Crystal, Symmetry, Case, Theory, Remark, Result
"interface of MgSSe (Se content 68.75%) with In₀.₂₅Ga₀.₇₅As₀.₅Sb₀.₅, strained to In₀.₂₅Al₀.₇₅As (001)", -, -, ML-HSE06 with spin–orbit coupling, this method failed a lab check, hole barrier from the first layer into the second -2.5 eV
"interface of SiGe (Ge content 75%) with Al₀.₁₈₇₅Ga₀.₈₁₂₅As₀.₁₈₇₅P₀.₃₇₅Sb₀.₄₃₇₅, strained to Si₀.₈₇₅Sn₀.₁₂₅ (110)", -, -, ML-HSE06 with spin–orbit coupling, this method failed a lab check, electron barrier from the first layer into the second 0.1 eV
TiAl (101) on a B-terminated ZrB₂ (0001) (aluminium diboride type) substrate, -, -, ML-r2SCAN+rVV10, this method failed a lab check, work of separation 5.5 J/m²
B2 YCu, -, (110) surface plane, ML-r2SCAN, -, surface energy 1.2 J/m²
Pt₃Te₄/AlN (101̄0) interface, -, -, ML-r2SCAN with HSE06 band edges, this method failed a lab check, electron barrier 3.2 eV
W (110) (Im3̄m) covered by CaCd₂As₂ (101̄1) (P3̄m1), -, -, ML-r2SCAN+rVV10, this method failed a lab check, work of separation 2.1 J/m²
As3 Ga5 S3, "Pmm2, no. 25", "neutral S vacancy defect, S-rich", ML-r2SCAN, -, defect formation energy 2.1 eV
Sr3Mg5Cu2F22, Cmcm, -, ML-HSE06, -, electronic permittivity 2.3
Co₃O₂ (cobalt oxide), "P2/m, no. 10", (100) surface plane, ML-r2SCAN, -, work function 4.5 eV
Na₂Ag₂TiO₄ (sodium silver titanium oxide), "P4₂/mcm, no. 132", "neutral Ag vacancy defect, Ag-rich", ML-r2SCAN, -, defect formation energy 1.0 eV
amorphous HfO₂ covered by Sn₃W, -, -, ML-r2SCAN, a learned potential made the glass; this method failed a lab check, effective work function 4.3 eV
Ge5 Na2 O13 Sr2, "P1̄, no. 2", temperature: 300, ML-r2SCAN, -, mean lattice thermal conductivity with one isotope of each element at 300 K by the Boltzmann equation in r2SCAN 1.1 W/(m K)
C₁₄H₈O₄, "P2₁/c, no. 14", -, ML-r2SCAN+rVV10, -, hole mass 5 m_e
Ba1 Mg3 O12 Si4, "R32, no. 155", "Mg vacancy defect, in the growth that favours it most", ML-r2SCAN with HSE06 band edges, further charges may be stable, formation energy with Fermi level in mid gap 0.9 eV
melt-quenched amorphous P₀.₇₃Hf₀.₂₇O₁.₆N₀.₅₁, -, -, ML-r2SCAN, a learned potential made the glass, static dielectric constant 8
CdSnWO₆ (cadmium tin tungsten oxide), "P312, no. 149", -, ML-r2SCAN+U, -, energy of formation -1.9 eV per atom